These calculated values have been blurred a little, so none is exact.

Modelling a vacancy of Al next to interstitial H in rhombohedral LaAlO3 (R-3c) (remark: the host may rearrange around v_Al–H_i(0)) with approximate HSE, one finds that the metastable transition level above valence band (0/-1) is about 0.9 eV.
What does approximate HSE give for the metastable transition level above valence band (-2/-3) of a pair made of a Ti vacancy defect and a substitutional Nb impurity at the Ti site in tetragonal TiSrO3 (remark: sensitive to the host's soft mode; the perfect host can distort, which the reference lacks; Nb_Ti–v_Ti can rearrange into a lower defect)? 0.65 eV.
As for a pair made of a substitutional N impurity at the O site and a substitutional C impurity at the O site in m-HfO2 (remark: a level of C_O–N_O may be missing), the metastable transition level above valence band (-1/-2) with approximate r²SCAN comes out at about 2.44 eV.
Going by approximate HSE, the metastable transition level above valence band (-1/-2) for Si on C's site next to Sn on C's site in C (Fd-3m) (remark: Si_C–Sn_C(-2) may not be converged) should be 4.2 eV.
In the approximate r²SCAN description of N on O's site next to Sn on Hf's site in monoclinic HfO2 (P21/c), the metastable transition level above valence band (-1/-2) is 4.8 eV.
Question: For a pair made of an interstitial H atom and a substitutional Sn impurity at the In site in CuAu-type In0.5Ga0.5As (atomically ordered alloy), what is the metastable transition level above valence band (+1/0) in approximate r²SCAN? Answer: about 0.24 eV.
The short answer is that the approximate r²SCAN metastable transition level above valence band (+2/+1) for F on O's site next to a vacancy of N in Si2N2O (Cmc21) (remark: F_O–v_N can rearrange into a lower defect) is about 1.1 eV.
The metastable transition level above valence band (0/-1) obtained with approximate r²SCAN for a pair made of a Zr vacancy defect and a substitutional F impurity at the O site in baddeleyite (ZrO2) (remark: the host may rearrange around F_O–v_Zr(0); F_O–v_Zr can rearrange into a lower defect) is 1.48 eV.
With exchange and correlation described by approximate HSE, the metastable transition level above valence band (+2/+1) for a pair made of a substitutional Sn impurity at the Zn site and a substitutional Ga impurity at the Zn site in zincite (ZnO) is about 2.12 eV.
The short answer is that the approximate r²SCAN metastable transition level above valence band (-1/-2) for a pair made of a substitutional Mg impurity at the Hf site and a substitutional Mg impurity at the Hf site in ordered Hf0.5Zr0.5O2 (Pc, #7, atomically ordered alloy) (remark: the host may rearrange around Mg_Hf–Mg_Hf(-2)) is 0.25 eV.
Evaluating the metastable transition level above valence band (0/-1) for a pair made of an interstitial K atom and a substitutional Hf impurity at the Si site in low quartz (SiO2) (remark: the host may rearrange around Hf_Si–K_i(0); the host may rearrange around Hf_Si–K_i(-1)) with approximate HSE gives 6.13 eV.
System: Ge on La's site next to a vacancy of O in hexagonal La2O3 (P-3m1); functional: approximate r²SCAN; metastable transition level above valence band (+1/0): 3.37 eV.
In approximate r²SCAN, the metastable transition level above valence band (0/-1) associated with a pair made of an interstitial Cu atom and a substitutional Lu impurity at the Hf site in monoclinic HfO2 is about 5.1 eV.
According to approximate HSE, the metastable transition level above valence band (-1/-2) for a pair made of an As vacancy defect and a substitutional C impurity at the As site in zinc-blende AlAs (F-43m, #216) equals about 1.5 eV.
The metastable transition level above valence band (0/-1) obtained with approximate r²SCAN for Ga on Mg's site next to interstitial H in MgO (Fm-3m) is about 4.96 eV.
Within the approximate HSE approximation, the metastable transition level above valence band (-1/-2) for a pair made of an In vacancy defect and a substitutional Si impurity at the In site in bixbyite In2O3 (Ia-3, #206) takes the value 1.68 eV.
Going by approximate r²SCAN, the metastable transition level above valence band (-3/-4) for a pair made of a substitutional Ge impurity at the Si site and a substitutional C impurity at the Si site in beta-Si3N4 (remark: the host may rearrange around C_Si–Ge_Si(-4); some electrons of C_Si–Ge_Si(-4) may be the host's own; C_Si–Ge_Si(-4) may not be converged) should be 3.90 eV.
